Values estimated by a neural network for known or invented materials:

amorphous Zn28As26S28Se18; ML-r2SCAN with HSE06's shift (remark: a learned potential made the glass; this method failed a lab check); predicted E_g (Tauc): 1.9 eV